These calculated values have been blurred a little, so none is exact

approximate HSE predicts that the (Mg(Al) + Ca(Al)) complex in 2H-AlN has a complex binding energy ((Ca(Al)-Mg(Al))^+1 formed from Ca(Al)^+1 + Mg(Al)^0, energy released on pairing) of 0.46 eV.